Rough figures, taken from calculations and perturbed at random

crystal & symmetry & case & method & remark & result \\
\hline
4H-SiC & P63mc & Cl on C's site next to vanadium (V, which isn't a vacancy) on Si's site & approximate HSE & - & binding energy (positive if they attract) (between neutral defects) 2.26 eV \\
bixbyite In2O3 & Ia-3 & interstitial F next to interstitial H & approximate HSE & F_i(+1) can rearrange into a lower defect; F_i can rearrange into a lower defect & binding energy (positive if they attract) (Fermi level at the host's own trapped hole's level) 0.12 eV \\
silicon & - & Se–Ge complex (Se$_\text{Si}$–Ge$_\text{Si}$) & approximate HSE & - & transition level above valence band (+2/+1) 0.46 eV \\
molybdenite (molybdenum disulphide) & P6$_3$/mmc & Nb–F complex (Nb$_\text{Mo}$–F$_\text{S}$) & approximate HSE & - & transition level above valence band (0/-1) 0.8 eV \\
aluminum nitride & - & Ge interstitial migration, q = 0 & approximate HSE & - & migration barrier (within the (0 0 1) plane) 1.08 eV \\
alpha-aluminum oxide & - & H–Ti complex (H$_\text{i}$–Ti$_\text{Al}$) & approximate HSE & - & transition level above valence band (+2/+1) 3.31 eV \\
HfO2 & Pca21 & Ta on Hf's site next to Y on Hf's site & approximate HSE & - & transition level above valence band (0/-1) 5.03 eV \\
Si2N2O & Cmc21 & Ag migration by the interstitial mechanism, orthorhombic, charge 0, unpaired electrons: 1 & approximate HSE & - & migration barrier (along [0 0 1]) 0.45 eV \\
α-quartz SiO2 & P3221 & C on Si's site next to a vacancy of Si & approximate HSE & C_Si–v_Si(-4) may not be converged; C_Si–v_Si can rearrange into a lower defect; v_Si(-4) may not be converged & binding energy (positive if they attract) (C_Si(0) + v_Si(-4) → C_Si–v_Si(-4)) 0.69 eV \\
beta-gallium(III) oxide & C2/m & Cl–Ca complex (Cl$_\text{O}$–Ca$_\text{Ga}$) & approximate HSE & - & binding energy (positive if they attract) (between neutral defects) 4 eV \\
monoclinic zirconium dioxide & - & Hf–Cl complex (Hf$_\text{Zr}$–Cl$_\text{O}$) & approximate HSE & Cl_O–Hf_Zr(+3) has rearranged away from the named sites; the host may rearrange around Cl_O–Hf_Zr(+3); the host may rearrange around Cl_O(+3) & binding energy (positive if they attract) (Cl_O(+3) + Hf_Zr(0) → Cl_O–Hf_Zr(+3)) -0.22 eV \\
IGZO & P2/m & vacancy–Si complex (V$_\text{In}$–Si$_\text{Ga}$), alloy in an ordered configuration & approximate HSE & Si_Ga–v_In can rearrange into a lower defect & binding energy (positive if they attract) (Si_Ga(+1) + v_In(-3) → Si_Ga–v_In(-2)) 1.14 eV \\
wurtzite beryllia & - & vacancy–F complex (V$_\text{Be}$–F$_\text{O}$) & approximate HSE & - & binding energy (positive if they attract) (F_O(+1) + v_Be(-2) → F_O–v_Be(-1)) 2.48 eV \\
ordered Hf$_{0.5}$Zr$_{0.5}$O$_2$ & Pc & vacancy–Sc complex (V$_\text{O}$–Sc$_\text{Hf}$), alloy in an ordered configuration & approximate HSE & - & binding energy (positive if they attract) (Sc_Hf(-1) + v_O(0) → Sc_Hf–v_O(-1)) -0.07 eV \\
gallium(III) nitride & - & Cd–C complex (Cd$_\text{Ga}$–C$_\text{Ga}$) & approximate HSE & - & binding energy (positive if they attract) (Fermi level at mid-gap) 1.37 eV \\
gallium(III) arsenide & - & Zn–Zn complex (Zn$_\text{Ga}$–Zn$_\text{Ga}$) & approximate HSE & - & transition level below conduction band (-1/-2) 1.17 eV \\